Properties predicted by machine learning for known or invented materials (not simulated directly).

- La(111) on TiAl-ended Ti3AlC(001) (antiperovskite structure): ML-r2SCAN+rVV10 vertical distance across the interface 2.67 Å
- In (101) on LaGaO₃ (010) (orthorhombic perovskite type): ML-r2SCAN+rVV10 vertical distance across the interface 1.75 Å
- Ba (110) on TiAl-terminated Ti₃AlC (001) (antiperovskite type): ML-r2SCAN+rVV10 vertical distance across the interface 2.91 Å
- Ce(111) on AlPO4(10−12) (berlinite structure): ML-r2SCAN+rVV10 vertical distance across the interface 1.66 Å
- Cu (111) on PdSi (111) (MnP type): ML-r2SCAN+rVV10 vertical distance across the interface 1.69 Å
- Hf (0001) on WB (112) (α-MoB type): ML-r2SCAN+rVV10 vertical distance across the interface 1.75 Å
- Ru (0001) on Mo₂N (100) (anti-anatase type): ML-r2SCAN+rVV10 vertical distance across the interface 2.18 Å
- Ti (0001) on W₂C (111) (ζ-Fe2N type): ML-r2SCAN+rVV10 vertical distance across the interface 1.30 Å
- Pt (111) on KBr (001) (rock salt type): ML-r2SCAN+rVV10 vertical distance across the interface 2.80 Å
- Au (111) on Al₂SiO₅ (001) (andalusite type): ML-r2SCAN+rVV10 vertical distance across the interface 2.17 Å
- V (110) on LiTaO₃ (10−10) (lithium niobate type): ML-r2SCAN+rVV10 vertical distance across the interface 1.29 Å
- NiAl(110) on TiO2-ended BaTiO3(001) (cubic perovskite structure): ML-r2SCAN+rVV10 vertical distance across the interface 2.02 Å